Surrogate-model predictions

| Crystal | Functional | Remark | Result |
|---|---|---|---|
| orthorhombic SrSn(010) on top of cubic AuZn(110) | estimated r²SCAN+rVV10 | - | work of separation per unit area 1.4 J/m^2 |
| Rh(001) on Ti2N(110) (anti-rutile structure) | estimated r²SCAN+rVV10 | this method has passed no lab check, and failed one on pairs that react | interface separation energy 4.9 J/m^2 |
| orthorhombic SiS₂(010) on top of tetragonal AlInP₂(112) [zincblende (110)] | estimated r²SCAN+rVV10 | - | work of separation per unit area 0.2 J/m^2 |
| P63/mmc TiSe(10-10) on Im-3m K(110) | estimated r²SCAN+rVV10 | - | work of separation per unit area 0.6 J/m^2 |
| cubic Pb(100) on top of hexagonal Hf₅Si₃(101̄0) | estimated r²SCAN+rVV10 | - | work of separation per unit area 2.2 J/m^2 |
| orthorhombic ZrGe₂(010) on top of cubic Rh(111) | estimated r²SCAN+rVV10 | - | work of separation per unit area 4.1 J/m^2 |
| orthorhombic Y₄C₅(110) on top of cubic CeO₂(111) | estimated r²SCAN+rVV10 | this method failed a lab check: work of separation | work of separation per unit area 2.4 J/m^2 |
| rhombohedral YOF(011̄2) on top of rhombohedral KLaO₂(0001) | estimated r²SCAN+rVV10 | - | work of separation per unit area 0.4 J/m^2 |
| cubic Ca(110) on top of hexagonal AlB₂(0001) | estimated r²SCAN+rVV10 | - | work of separation per unit area 2.6 J/m^2 |
| Cmcm HfSi2(021) on P-31c Ti6O(10-10) | estimated r²SCAN+rVV10 | - | work of separation per unit area 4.1 J/m^2 |
| cubic YPtSb(110) on top of orthorhombic CsCuO(110) | estimated r²SCAN+rVV10 | - | work of separation per unit area 0.4 J/m^2 |
| orthorhombic Ti₆Ge₅(110) on top of cubic LaRu₂(111) | estimated r²SCAN+rVV10 | - | work of separation per unit area 3.1 J/m^2 |
| orthorhombic Y₃Ge₅(001) on top of cubic Li(100) | estimated r²SCAN+rVV10 | - | work of separation per unit area 1.8 J/m^2 |
| tetragonal WSi₂(110) on top of cubic Co₂MnAl(111) | estimated r²SCAN+rVV10 | - | work of separation per unit area 4.4 J/m^2 |
| cubic LaSn₃(100) on top of tetragonal Ti₅Se₄(110) | estimated r²SCAN+rVV10 | - | work of separation per unit area 1 J/m^2 |
| P42/n Nb3Si(100) on Im-3m Nb(100) | estimated r²SCAN+rVV10 | - | work of separation per unit area 4.1 J/m^2 |